ML-r²SCAN+rVV10 gives Bi(0001) on PbWO4(001) (scheelite structure) (remark: this method failed a lab check) a W_sep of 0.31 J/m².